At the ML-DFT-r2SCAN level, CaPdPtGe2 (P4/nmm) shows a minimum unscreened plasma frequency of 3.02 eV.
According to ML-DFT-r2SCAN, BiInRuS$_6$ (P-31c, no. 163) has a minimum unscreened plasma frequency of 0.99 eV.
At the ML-DFT-r2SCAN level, La$_3$Ag$_2$Nb (P4/mmm, no. 123) shows a minimum unscreened plasma frequency of 2.88 eV.
At the ML-DFT-r2SCAN level, MgCo3Ag2 (Cmmm) shows a minimum unscreened plasma frequency of 4.70 eV.
According to ML-DFT-r2SCAN, NbRuPd$_2$ (P4/mmm, no. 123) has a minimum unscreened plasma frequency of 4.12 eV.
At the ML-r2SCAN+rVV10 level, Li$_{40}$GeIr$_{32}$Rh$_7$ (Imm2, no. 44) shows a minimum unscreened plasma frequency of 1.14 eV.
At the ML-DFT-r2SCAN level, Ba$_2$BiAs (P6$_3$/mmc, no. 194) shows a minimum unscreened plasma frequency of 0.38 eV.
At the ML-DFT-r2SCAN level, Sc$_2$Co$_2$Ge (Immm, no. 71) shows a minimum unscreened plasma frequency of 1.80 eV.
At the ML-DFT-r2SCAN level, Ti$_2$MnIr$_2$AgSn$_2$ (P-4m2, no. 115) shows a minimum unscreened plasma frequency of 2.03 eV.
At the ML-DFT-r2SCAN level, La$_3$TiIr$_3$Au$_3$S$_{10}$ (Cm, no. 8) shows a minimum unscreened plasma frequency of 0.67 eV.
According to ML-DFT-r2SCAN, Ni$_3$SnSbOs$_2$ (R-3m, no. 166) has a minimum unscreened plasma frequency of 2.83 eV.
At the ML-DFT-r2SCAN level, AlCoIr$_2$ (I-4m2, no. 119) shows a minimum unscreened plasma frequency of 3.79 eV.
At the ML-DFT-r2SCAN level, BaScRh$_2$Ga$_2$ (P-3m1, no. 164) shows a minimum unscreened plasma frequency of 1.88 eV.
At the ML-DFT-r2SCAN level, ZrAl$_2$Cu$_{10}$Ge$_3$Au$_5$ (Cmmm, no. 65) shows a minimum unscreened plasma frequency of 3.75 eV.
At the ML-DFT-r2SCAN level, YRhIn$_2$ (Cmcm, no. 63) shows a minimum unscreened plasma frequency of 3.94 eV.
According to ML-DFT-r2SCAN, GaZr$_2$Ir$_2$ (P4/mbm, no. 127) has a minimum unscreened plasma frequency of 3.90 eV.
According to ML-DFT-r2SCAN, La$_4$B$_2$Ni (I-42d, no. 122) has a minimum unscreened plasma frequency of 1.49 eV.
At the ML-DFT-r2SCAN level, Sr4AuCe (C2/c, No. 15) shows a minimum unscreened plasma frequency of 1.17 eV.
According to ML-DFT-r2SCAN, Y$_2$Rh$_2$CuAg$_3$ (Amm2, no. 38) has a minimum unscreened plasma frequency of 3.28 eV.
At the ML-DFT-r2SCAN level, EuCoOP (P-3m1) shows a minimum unscreened plasma frequency of 0.50 eV.
At the ML-DFT-r2SCAN level, La3Y10Ni8Sn4 (P-3m1) shows a minimum unscreened plasma frequency of 1.30 eV.
According to ML-DFT-r2SCAN, CaYb2Mg4Cu4 (C2/m) has a minimum unscreened plasma frequency of 3.34 eV.
According to ML-r2SCAN+rVV10, AlNiBi$_4$Te$_2$ (Amm2, no. 38) has a minimum unscreened plasma frequency of 1.68 eV.
According to ML-r2SCAN+rVV10, Ca$_2$GaGeN (P2$_1$/m, no. 11) has a minimum unscreened plasma frequency of 0.31 eV.